Crystal	Symmetry	System	Theory	Remark	Result
Ca2YSbO6	R-3	Pd on O's site	ML-r²SCAN with HSE06 band edges	further charges may be stable	(+1/0) CTL above the VBM 2.80 eV
YZnIr4Si4	P4/mmm	-	ML-r2SCAN	-	bulk elastic modulus 203 GPa
YCrRh4Ga2	P4/mmm	-	ML-r2SCAN	-	intraband plasma frequency 1.80 eV
ScNi5	P6/mmm	neutral Sc vacancy, Sc-rich	ML-r2SCAN	-	ΔE_f 4.70 eV
Ba2KAlTe2F2	P-4m2	-	ML-r2SCAN	without LO-TO splitting	highest Γ-point phonon frequency 310 cm-1
β-CaAlF5	-	neutral Ca vacancy, Ca-rich	ML-r²SCAN+U	-	ΔE_f 14.96 eV
NbSi2 on α-Ga2O3(11-20)	-	-	ML-r2SCAN	-	interfacial energy -0.51 J/m^2
MnInGaS4	I-4	-	ML-r²SCAN and HSE06	-	optical dielectric constant 5.14
CsCd2Br3	Cmcm	(010)-oriented surface	ML-r²SCAN+rVV10	-	surface energy σ 0.21 J/m^2
PbMnAl2O6	Pna21	-	ML-HSE06	-	estimated bandgap 2.77 eV
LiI(110) on K2HgO2(001)	-	-	ML-r²SCAN+rVV10	this method failed a lab check	work of separation per unit area 0.17 J/m^2
melt-quenched amorphous Ge35As11Te32Se22	-	-	ML-r²SCAN+rVV10	a learned potential made the glass	Young's modulus 23.5 GPa
CdAlSbSe	Pmn21	temperature: 300	ML-r2SCAN	-	mean κ_lat at 300 K with no phonon–isotope scattering (r2SCAN phonon BTE) 6.7 W/(m·K)
melt-quenched amorphous 48.1SnO2·23.4Al2O3·22.1SiO2·6.5In2O3	-	-	ML-r²SCAN+rVV10	a learned potential made the glass	Young's modulus 123 GPa
film of Li(110) on TiO2-terminated cubic perovskite-type SrTiO3(001)	-	-	ML-r²SCAN+rVV10 with HSE06 band edges	-	E_c − E_F at the interface -0.15 eV
Y5Sc5Bi4Pd4	P1	-	ML-r2SCAN	-	bulk elastic modulus 73 GPa
V4SnC2Se	P-6m2	-	ML-r2SCAN	-	estimated bandgap 0.00 eV
a-La0.5Sc0.5O0.91N0.39 gate dielectric on MoS2 monolayer	-	-	ML-r²SCAN with hybrid band edges	a learned potential made the glass; this method failed a lab check	conduction-edge offset (La0.5Sc0.5O0.91N0.39 relative to MoS2) 2.63 eV
a-Ni58Ti18B24	-	-	ML-r2SCAN	a learned potential made the glass	density 7.30 g/cc
Sr3PtGa10O20	C2/m	neutral O vacancy, O-rich	ML-r2SCAN	-	ΔE_f 3.17 eV
ScB2(10-11) deposited on SrCO3(100)	-	-	ML-r²SCAN+rVV10 with HSE06 band edges	this method failed a lab check	E_c − E_F at the interface 2.00 eV
Cs2SrBi5	Pnnm	-	ML-r²SCAN+rVV10	-	intraband plasma frequency 2.51 eV
β-Ga2O3(100) with a Zr2Si overlayer	-	-	ML-r²SCAN with HSE06 band edges	this method failed a lab check	E_c − E_F at the interface 0.12 eV
Ba8Bi4O17	Cm	(001)-oriented surface, from the bulk band edges	ML-HSE06	-	ionisation energy 3.63 eV